Ta2Ti9Mn10Ni2 (space group P4/nmm)
functional: ML-r2SCAN meta-GGA
width of the hyperbolic frequency range: 0.000 eV

SrAgP (space group P63/mmc)
functional: ML-r²SCAN+rVV10 shifted to the HSE06 gap
RI (long-wavelength limit): 3.21

Y3GaS6 (space group No. 36)
functional: ML-r2SCAN meta-GGA
E_bind of the hole polaron: 72 meV

SrCaGe4 (space group No. 55)
functional: ML-r2SCAN meta-GGA
interband imaginary permittivity ε″ at 0.5 eV: 50

CuPd(110) on CaF2(110) (fluorite structure)
functional: ML-r²SCAN+rVV10
remark: this method failed a lab check
W_adh (upper limit 2 × metal surface energy): 0.61 J m⁻²

SrZn2Al2 (space group No. 139)
functional: ML-r2SCAN meta-GGA
width of the hyperbolic frequency range: 0.000 eV

Fm-3m YN (100)/Pca2_1 ZrO2 (100) heterointerface
functional: ML-r²SCAN+rVV10 with HSE06 band edges
CBO (YN relative to ZrO2): -2.03 eV

NbV2Se3 (space group No. 11)
functional: ML-r²SCAN+rVV10
largest principal plasma frequency: 1.78 eV

La2CoCu3As4 (space group No. 115)
functional: ML-r2SCAN meta-GGA
Young modulus: 117 GPa

Mg5Sr3O8 (space group I4/mcm)
functional: ML-r²SCAN+U shifted to the HSE06 gap
threshold energy for direct absorption of 1 per micrometer: 4.98 eV

AlSiS (space group No. 166)
functional: ML-r²SCAN+rVV10 and r²SCAN
αe: 0.44

MnN2C2 (space group No. 2)
functional: ML-r²SCAN+rVV10
energy difference from the first conduction band to the next with the same spin: 0.29 eV

K3YV2O8 (space group No. 164)
functional: ML-r2SCAN meta-GGA
in-plane (ab) hole effective mass: 4.2 m₀

Mg2ZrTiO6 (space group No. 146)
functional: ML-DD-r²SCANH with spin-orbit coupling
DD-r2SCANH minimum direct gap minus fundamental gap: 0.047 eV

Nb5Ru6P (space group No. 71)
functional: ML-r2SCAN meta-GGA
ωp,min: 2.07 eV

Y2PdGe (space group No. 12)
functional: ML-r2SCAN meta-GGA
ratio of bulk modulus to shear modulus: 2.01

Ca3SeO6 (space group R3)
functional: ML-r2SCAN meta-GGA
c-axis hole effective mass: 5.5 m₀

Ba3Ni2Pd2Ge4 (space group No. 71)
functional: ML-r2SCAN meta-GGA
interband imaginary permittivity ε″ at 2 eV: 10.3

Zn3CdHgSe5 (space group No. 160)
functional: ML-r²SCAN+rVV10
predicted smallest direct gap: 0.71 eV

KYGeS4 (space group P21)
functional: ML-r²SCAN+rVV10 and r²SCAN
unsigned hydrostatic piezo coefficient dh: 3.26 pC/N

ZnInGaSeS3 (space group P1)
functional: ML-r2SCAN meta-GGA
maximum shear piezoelectric charge constant: 8.1 pC/N

BiMgO2Cl (space group No. 1)
functional: ML-r²SCAN+rVV10 shifted to the HSE06 gap
refractive index at 589 nm: 2.04

Sr3CoON2 (space group No. 123), at 300 K
functional: ML-r2SCAN meta-GGA
thermal diffusivity due to phonons: 2.79 mm²/s

La6MoPd3Ru9 (space group No. 10)
functional: ML-r2SCAN meta-GGA
energy of cohesion: 5.44 eV per atom